Machine-learning estimates, not calculations

When Mg on Hf's site next to P on O's site in HfZrO4 (Pc) (an ordered alloy) is calculated with estimated hybrid DFT (HSE06) (remark: shallow levels aren't counted), the (3+/+) thermodynamic transition level above the valence band edge is 2.67 eV.

We ran estimated hybrid DFT (HSE06) on N on Si's site next to interstitial Co in diamond cubic Si (Fd-3m) and found that its pairing energy (N_Si^{-} + Co_i^{+} -> (N_Si–Co_i)^{0}, positive if bound) is 1.57 eV.